Machine-learning estimates, not calculations

crystal & space group & case & method & remark & result \\
\hline
indium gallium zinc oxide (InGaZnO$_{4}$) & No. 10 & nearest-neighbor Zr$_\text{Zn}$–Re$_\text{Zn}$ pair, compositionally ordered alloy & estimated DFT-HSE06 & shallow levels aren't counted & trap level E$_{t}$ − E$_{v}$ (+6/+5) 0.6 eV \\
α-quartz silicon(IV) oxide & No. 154 & vanadium hopping between interstitial positions, q = +1 & ML-predicted DFT-r2SCAN & - & migration barrier 0.72 eV \\
diamond cubic elemental silicon & No. 227 & nearest-neighbor Sn$_\text{Si}$–Au$_\text{Si}$ pair & surrogate DFT-HSE06 & - & pair binding energy for neutral defects (> 0 is attractive) 0.22 eV \\
bixbyite diindium trioxide & - & nearest-neighbor Si$_\text{O}$–F$_\text{O}$ pair & surrogate DFT-HSE06 & shallow levels aren't counted & trap level E$_{t}$ − E$_{v}$ (+7/+5) 1.01 eV \\
monoclinic zirconium(IV) oxide & No. 14 & vacancy-assisted diffusion of substitutional C on O sites, q = -2 & surrogate DFT-r2SCAN & - & migration barrier 2.95 eV \\
diamond (carbon) & - & nearest-neighbor Be$_\text{C}$–Be$_\text{C}$ pair & ML-estimated DFT-HSE06 & - & pair binding energy for neutral defects (> 0 is attractive) 4.23 eV \\
β-gallium sesquioxide & No. 12 & nearest-neighbor V$_\text{Ga}$–Sr$_\text{Ga}$ pair & ML-DFT-HSE06 & - & pair binding energy for (Sr$_\text{Ga}$–V$_\text{Ga}$)[−1] formed from Sr$_\text{Ga}$[−1] + V$_\text{Ga}$[0] (> 0 is attractive) 1.41 eV \\
rutile germanium(IV) oxide & No. 136 & vacancy-assisted diffusion of substitutional C on O sites, q = 0 & surrogate DFT-r2SCAN & - & migration barrier 2.89 eV \\